Approximate values: calculated results with some random noise added.

At the approximate r2SCAN level, the barrier to long-range migration in three dimensions for K migration by the interstitial mechanism in InGaAs2 (P-4m2, ordered zinc-blende, charge +1) is about 1.6 eV.
Here the conduction-band edge of InAs0.125Sb0.875 above that of InSb for the InSb/InSb0.875As0.125 heterojunction grown on InAs0.125Sb0.875(001) (remark: a layer has next to no gap) is given by approximate HSE06 + spin-orbit coupling as about -0.3 eV.
For the C(O)-Si(Al) complex in sapphire (aluminum oxide) (remark: the host may rearrange around C_O–Si_Al(+7); C_O–Si_Al(+7) may not be converged), the metastable transition level ε(7+/6+) measured from the VBM expected from approximate HSE06 is about 1.38 eV.
For a system consisting of Ga-vacancy-assisted migration of Ga-site Sn in gallium phosphide (2- charge state), the approximate r2SCAN barrier to long-range migration in three dimensions is 2.31 eV.
With exchange and correlation described by approximate r2SCAN, the single-vacancy formation energy for Al-vacancy-assisted migration of Al-site In in aluminum is 1.06 eV.
According to approximate HSE06, the binding energy of the complex (energy released on pairing) for neutral pair from neutral constituents for the In(Ga)-H(i) complex in monoclinic gallium(III) oxide equals 0.27 eV.
For InGaN2(110) [wurtzite (10-10)] with a Cu2CdSiSe4(110) overlayer, the approximate r²SCAN+rVV10 work of separation W_sep is 0.34 J/m2.
Q: What is the approximate HSE06 substitutional impurity energy in the bulk of the germanium, referenced to the principal interfacial site for the GaAs/Ge(110) heterojunction with Al replacing an interfacial Ge atom (1.46×10¹⁴ atoms/cm²)? A: about 0.14 eV.
Within approximate HSE06, the change in the band discontinuities ΔEv and ΔEc (AlAs minus GaAs) for interfacial As-site Sb in the AlAs/GaAs(001) heterostructure (1.56×10¹⁴ atoms/cm²) comes to 0.00 eV.
For a system consisting of C on Ga's site next to Ge on Ga's site in wurtzite GaN (P63mc), the approximate HSE06 transition level ε(2+/+) measured from the VBM is 3.0 eV.
Note that the approximate r²SCAN (VASP, unrelaxed, k points: 8) E_seg (bulk → site) for silicon contacted by amorphous Ti0.50Si0.50 (sample 11) with As in place of Si at site 1 of plane 5 (4 neighboring Si atoms) is -0.2 eV.
The entry for Ga on Zn's site next to N on O's site in InGaZnO4 (P2/m, an ordered alloy) records the approximate HSE06 binding energy of the complex (energy released on pairing) for neutral pair from neutral constituents as 2.36 eV.
Result for the Ga0.8125Al0.1875N/Al0.9375In0.0625N heterojunction grown on GaN(0001), approximate HSE06 + spin-orbit coupling level, conduction-band edge of In0.0625Al0.9375N above that of Al0.1875Ga0.8125N: about 0.7 eV.
The binding energy of the complex (energy released on pairing) for Fermi energy at the conduction band edge for the V(Si)-O(i) complex in 4H-silicon carbide (remark: v_Si–O_i(-2) can rearrange into a lower defect; v_Si–O_i can rearrange into a lower defect; v_Si(-4) may not be converged; v_Si can rearrange into a lower defect), according to approximate HSE06, is 0.77 eV.
Result for the V(Ge)-V(O) complex in rutile germania (P4_2/mnm) (remark: v_Ge–v_O can rearrange into a lower defect), approximate r2SCAN level, minimum computed energy of the pair at 3.93 Å relative to the pair at its shortest separation (total charge -2): about 2.40 eV.
Property: valence-band edge of TeO2 above that of GaSe; system: GaSe on TeO2 (remark: this method failed a lab check: barrier for holes); approximate r²SCAN+rVV10 with HSE06 band edges value: -0.37 eV.
Modelling Fm-3m ErSb(100) on P41212 SiO2(001) (remark: this method failed a lab check: work of separation) with approximate r²SCAN+rVV10, one finds that the work of separation W_sep is about 1.5 J/m2.
